Predictions of a model fitted to DFT for real and hypothetical materials

Crystal & Method & Remark & Estimated Tauc gap energy E$_T$ [eV] \\
\hline
Hf$_{0.85}$La$_{0.08}$Al$_{0.07}$O$_{1.925}$ glass & ML-r2SCAN with HSE06's shift & a learned potential made the glass; this method failed a lab check & 5.53 \\
Hf$_{0.59}$Y$_{0.41}$O$_{1.795}$ glass & ML-r2SCAN with HSE06's shift & a learned potential made the glass; this method failed a lab check & 5.49 \\